# Surrogate-model predictions for known or invented materials (not simulated directly)

crystal & symmetry & method & shear modulus [GPa] \\
\hline
Ni3Mo2O6 & P21 & ML-r2SCAN+U & 70 \\
CaNiAg$_7$Au$_7$ & Fm$\bar{3}$m & ML-DFT (r2SCAN) & 27 \\
Co$_3$O$_4$ & Pbcm & ML-r2SCAN+U & 103 \\
SnSb7Se4 & P4/nmm & ML-r2SCAN+D4 & 19 \\